Estimated by a model fitted to DFT

When the Ni_i-O_Si complex in 4H-silicon carbide (space group P6_3mc, No. 186) is calculated with ML-predicted HSE06, the binding energy E_b for Fermi level in the middle of the gap (energy released on pairing) is 1.67 eV.

We ran surrogate HSE06 on the V_Hf-Al_Hf complex in monoclinic hafnium oxide (space group P2_1/c, No. 14) and found that its binding energy E_b for neutral defects (energy released on pairing) is 1.17 eV.

We ran ML-estimated HSE06 on P on O's site next to interstitial Li in β-Ga2O3 (space group C2/m) and found that its binding energy E_b for Fermi level at the conduction band minimum (energy released on pairing) is 0.56 eV.

We ran ML-estimated HSE06 on the H_i-Y_Ga complex in wurtzite gallium nitride (space group P6_3mc, No. 186) and found that its binding energy E_b for neutral defects (energy released on pairing) is 0.54 eV.

When the Nb_Zr-Mg_Zr complex in monoclinic zirconia (space group P2_1/c, No. 14) is calculated with ML-HSE06, the binding energy E_b for Mg_Zr[2-] + Nb_Zr[+] → (Mg_Zr-Nb_Zr)[-] (energy released on pairing) is 0.55 eV.

We ran ML-estimated HSE06 on the Cu_Ti-Ca_Ti complex in rutile titanium dioxide (space group P4_2/mnm, No. 136) and found that its binding energy E_b for Ca_Ti[2-] + Cu_Ti[2-] → (Ca_Ti-Cu_Ti)[4-] (energy released on pairing) is -0.07 eV.

When the Sr_Al-Fe_Al complex in wurtzite aluminum nitride (space group P6_3mc, No. 186) is calculated with ML-predicted HSE06, the binding energy E_b for Fe_Al[-] + Sr_Al[-] → (Fe_Al-Sr_Al)[2-] (energy released on pairing) is -0.34 eV.

When the Cu_i-Sb_Si complex in diamond cubic silicon is calculated with ML-predicted HSE06, the binding energy E_b for neutral defects (energy released on pairing) is 0.25 eV.

When the Na_i-Be_Zr complex in HZO (space group Pc, No. 7) (an ordered alloy) is calculated with surrogate HSE06, the binding energy E_b for Be_Zr[+] + Na_i[+] → (Be_Zr-Na_i)[2+] (energy released on pairing) is 0.93 eV.

When the Cr_i-As_O complex in α-quartz silica (space group P3_221, No. 154) is calculated with estimated HSE06, the binding energy E_b for As_O[2+] + Cr_i[2+] → (As_O-Cr_i)[4+] (energy released on pairing) is -1.13 eV.